Throughout this document, values are a machine-learned model's estimates of what the named functional would produce, not calculations or measurements. Some random noise has been added.

The ML-r2SCAN+rVV10 result for the impurity-modified work of separation of lead(111) deposited over carbon impurities at 6.7e14 cm⁻² on X1 oxyorthosilicate-structured lanthanum oxyorthosilicate (100) (remark: this method failed a lab check: a work of adhesion's change between two substrates) is 0.4 J m-2.
When tantalum(110)/bixbyite-structured scandium oxide (110) with 7.3e14 atoms/cm² of oxygen between film and substrate (remark: not checked against measurements) is treated with ML-r2SCAN meta-GGA, the work of separation after relaxation is 0.8 J m-2.
We report the ML-r2SCAN meta-GGA relaxed work of adhesion for rhodium(001) bonded to rutile-structured tin dioxide (110) with 11.6 atoms of magnesium per square nanometre in between (remark: not checked against measurements) as about 2.0 J m-2.
We consider aluminum(111) on CrB-structured vanadium monoboride (101) with 8.1e14 atoms/cm² of hydrogen between them (remark: not checked against measurements), for which the ML-r2SCAN meta-GGA relaxed work of adhesion is about 1.38 J m-2.
In the ML-r2SCAN+rVV10 description of chromium(110) on zirconia(111) (baddeleyite type) with 12.1 atoms/nm² of boron where the two meet (remark: this method failed a lab check: a work of adhesion's change between two substrates), the impurity-modified work of separation is about 1.7 J m-2.
The short answer is that the ML-r2SCAN meta-GGA relaxed work of separation for an overlayer of aluminum(111) on N-terminated antiperovskite-structured Ti3AlN(001) with 3.0 oxygen atoms per square nanometre at the buried interface (remark: not checked against measurements) is about 1.3 J m-2.
In the case of a layer of lead(111) on a substrate of Al-terminated 211 MAX-structured Ti2AlC(0001) with 2.8 sulfur atoms per square nanometre sandwiched between them (remark: this method has passed no lab check, and failed one on pairs that react), the film-substrate work of separation (including relaxation, with the impurity remaining on the surface where it is more stable) from ML-r2SCAN+rVV10 is 0.6 J m-2.
Note that the ML-r2SCAN meta-GGA relaxed work of separation (impurity left on the energetically preferred surface) for the antimony(0001)/B-terminated aluminium diboride-structured scandium diboride (11-21) interface with titanium impurities at 9.5e14 cm⁻² (remark: not checked against measurements) is 2.4 J m-2.
The value we adopt for the ML-r2SCAN+rVV10 film-substrate work of separation (including relaxation, with the impurity remaining on the surface where it is more stable) of the molybdenum(110)/Mo-terminated cubic perovskite-structured strontium molybdate(IV) (001) interface after the addition of carbon at a dose of 1.4e15 cm^-2 (remark: this method has passed no lab check, and failed one on pairs that react) is 1.8 J m-2.
Applied to the iridium(111)/rutile-structured osmium dioxide (110) stack with 5.0 atoms/nm² of hydrogen between the layers (remark: not checked against measurements), ML-r2SCAN meta-GGA gives the impurity-modified work of separation as 1.1 J m-2.
For the tin(100)-on-FeB-structured hafnium monosilicide (210) interface carrying nitrogen at a coverage of 0.42 ML (remark: this method has passed no lab check, and failed one on pairs that react), ML-r2SCAN+rVV10 gives the interfacial work of separation (both surfaces relaxed, impurity retained by the one that binds it more strongly) as 1.1 J m-2.
For silver(111) on tugarinovite-structured molybdenum dioxide (-101) with 12.0 atoms of fluorine per square nanometre between them (remark: not checked against measurements), the work of adhesion (energy per area to part the interface into relaxed surfaces, leaving the impurity where the energy is lower) expected from ML-r2SCAN meta-GGA is about 1.10 J m-2.
The ML-r2SCAN meta-GGA work of separation for the interface between niobium(110) and rock salt-structured lithium fluoride (110) containing 0.56 ML of fluorine (remark: not checked against measurements) is 0.6 J m-2.
Going by ML-r2SCAN+rVV10, the work of separation for the iridium(001)/B-type pentoxide-structured tantalum pentoxide (110) interface with 4.1e14 atoms/cm² of fluorine (remark: this method failed a lab check: a work of adhesion's change between two substrates) should be about 1.4 J m-2.
We consider a layer of aluminum(111) on a substrate of tugarinovite-structured molybdenum dioxide (010) with an amount of oxygen equivalent to 1.38 ML sandwiched between them (remark: this method has passed no lab check, and failed one on pairs that react), for which the ML-r2SCAN+rVV10 impurity-modified work of separation is about 3.4 J m-2.
The ML-r2SCAN+rVV10 prediction for the work of separation of FeB-structured hafnium monosilicide (111) coated with silver(001), with 4.1 atoms of fluorine per square nanometre at the boundary (remark: this method has passed no lab check, and failed one on pairs that react) is about 1.21 J m-2.
The ML-r2SCAN+rVV10 number for the relaxed interfacial work of separation of the titanium nitride (001)/WC-terminated ζ-Fe2N-structured ditungsten carbide (110) interface with 2.5 boron atoms per square nanometre (remark: this method has passed no lab check, and failed one on pairs that react) is 2.6 J m-2.
